formula, symmetry, method, remark, highest Γ-point phonon frequency [cm⁻¹]
Ta5Ge3, I4/mcm, ML-DFT-r2SCAN, without LO-TO splitting, 300
K3CaHAs2O8, "C2/m, monoclinic", ML-DFT-r2SCAN, without LO-TO splitting, 1581
LaYNBr3, "C2/m, monoclinic", ML-DFT-r2SCAN, without LO-TO splitting, 555
Ga2WTe4, I-42m, ML-r²SCAN+rVV10, without LO-TO splitting, 242
Ca2CdTeSe2, "Cmc21, orthorhombic", ML-B3LYP, without LO-TO splitting, 227
BiGaO2(CO3), "P-1, triclinic", ML-r²SCAN+U, without LO-TO splitting, 1506
Zn6In2B6W3O27, "Cmcm, orthorhombic", ML-r²SCANh, without LO-TO splitting, 1197
Ba2Sr2Te2SO, "P63mc, hexagonal", ML-r²SCAN+rVV10, without LO-TO splitting, 370
barium chromium molybdenum oxide (Ba3Cr2MoO9), "P63/mmc, hexagonal", ML-r²SCAN+U, without LO-TO splitting, 791
RbSbO3, "P-31c, trigonal", ML-r²SCAN+rVV10, without LO-TO splitting, 688
zinc titanium oxide (ZnTiO3), "C2/m, monoclinic", ML-r²SCAN+U, without LO-TO splitting, 781
Mg6TaP3O4, "Pmmn, orthorhombic", ML-DFT-r2SCAN, without LO-TO splitting, 674
yttrium titanium oxide (Y4Ti3O12), "P-1, triclinic", ML-DFT-r2SCAN, without LO-TO splitting, 770
TlCaBr3, Pnma, ML-r²SCAN+rVV10, without LO-TO splitting, 220
Ba3SeTe2, "P-3m1, trigonal", ML-r²SCAN+rVV10, without LO-TO splitting, 141
silver platinum fluoride (AgPtF5), "C2/c, monoclinic", ML-DFT-r2SCAN, without LO-TO splitting, 599
Ba2ZnIrO6, C2/m, ML-DFT-r2SCAN, without LO-TO splitting, 742
platinum selenide (PtSe2), "P21/c, monoclinic", ML-r²SCAN+rVV10, without LO-TO splitting, 233
NH4RbF2, Pnma, ML-DFT-r2SCAN, without LO-TO splitting, 3448
molybdenum vanadium selenide (MoV2Se4), "Cm, monoclinic", ML-r²SCAN+U, without LO-TO splitting, 310
gallium tantalum oxide (Ga2TaO3), "P-1, triclinic", ML-DFT-r2SCAN, without LO-TO splitting, 720
Pb2GeO4, "P42/mbc, tetragonal", ML-DFT-r2SCAN, without LO-TO splitting, 673
Zn(SH)F, "Pnma, orthorhombic", ML-DFT-r2SCAN, without LO-TO splitting, 3319
gallium chromium yttrium oxide (Ga2CrYO8), "Cc, monoclinic", ML-r²SCAN+U, without LO-TO splitting, 939
indium tungsten fluoride (InWF6), "R-3, rhombohedral", ML-r²SCAN+U, without LO-TO splitting, 631
Zr15Ti6Se12S, "P2/c, monoclinic", ML-DFT-r2SCAN, without LO-TO splitting, 335
pyrochlore Yb2Ti2O7, -, ML-DFT-r2SCAN, without LO-TO splitting, 779
HgMnGe2Te2O12, "P-3, trigonal", ML-r²SCAN+U, without LO-TO splitting, 732
ScAl6N7, P63, ML-DFT-r2SCAN, without LO-TO splitting, 818
yttrium lanthanum oxide (YLa3O6), "I4/mmm, tetragonal", ML-DFT-r2SCAN, without LO-TO splitting, 553
Lu2SO6, "C2/c, monoclinic", ML-DFT-HSE06, without LO-TO splitting, 1119
scandium palladium germanide (ScPdGe), "P-62m, hexagonal", ML-DFT-r2SCAN, without LO-TO splitting, 259